Estimates for ideal, clean interfaces

face-centered cubic Pd(111)/hexagonal BaAgSb(11-20) interface | ML-estimated r²SCAN+rVV10 (remark: this method failed a lab check: work of separation) | work of separation: 2.43 J/m²
Au(001) on B-ended Mo2B(001) (CuAl2 structure) | ML-estimated r²SCAN+rVV10 (remark: this method has passed no lab check, and failed one on pairs that react) | work of separation: 2.94 J/m²
cubic V3Ge(100)/rhombohedral NaHF2(11-20) interface | ML-estimated r²SCAN+rVV10 (remark: this method failed a lab check: work of separation) | work of separation: 0.89 J/m²
cubic SrMg(110)/full-Heusler Co2MnAl(100) interface | ML-estimated r²SCAN+rVV10 | work of separation: 2.44 J/m²